Machine-learning estimates, not calculations

{"formula": "Ag(100)/PbSe(100) interface", "xc": "ML-r²SCAN+rVV10", "remark": "this method failed a lab check: work of separation", "work of separation [J/m²]": 0.99}
{"formula": "MgTiO3(10−14) (ilmenite type) with a Cu(111) overlayer", "xc": "ML-r²SCAN+rVV10", "remark": "this method failed a lab check: a work of adhesion's change between two substrates", "work of separation [J/m²]": 0.88}